Estimates, from a fitted model

Columns: ML-estimated Debye temperature θ_D [K]; ML-estimated H_V [GPa]; ML-estimated Young's modulus [GPa]
SnPd₂La = 190, 3.48, 66
SiSbSe (Pnna) = 190, 2.07, 36.4
Sr₂BaTe₀.₀₆S₀.₉₄O₆ (I4/m) = 350, 4.30, 93
Tm₀.₉Ho₀.₁Co₀.₆₈Ge₃.₁₃ (Cmmm) = 330, 5.4, 140
TlRu2O6 = 390, 8.1, 157
PdAsHf₀.₇S₀.₃ (P2₁3) = 260, 4.88, 129
Rh₃Sn₂Tb (P6/mmm) = 320, 6.8, 177
PtGa₁.₈₅Sn₀.₁₅ = 230, 5.1, 87
MgCu2Sb = 260, 3.12, 95
YRu₀.₉₅Fe₀.₀₅B₄ = 710, 20.5, 375
YSn₄Pd = 230, 3.01, 85
H₃Ta₅ON₃ = 380, 14.5, 286
Cu2.94Ag0.06SbS4 = 300, 2.35, 69
Ru₂CuO₄ = 380, 8.5, 128
Ga₂Zn₅ = 330, 3.26, 104
PbPrBa₂O₆ = 330, 5.6, 137
V3Ni = 480, 6.9, 239
Y2P5Cu6 = 340, 4.64, 146
Bi₂Se = 160, 0.76, 48.5
N₂NiEr = 410, 10.2, 238
Cr₁.₈₆Fe₀.₁₄GeC = 500, 3.63, 223
Pd₄Pr₃Ge₄ (Immm) = 260, 4.66, 103
NiEu₂ = 160, 0.93, 33.6
Ho2NiO4 = 380, 7.7, 192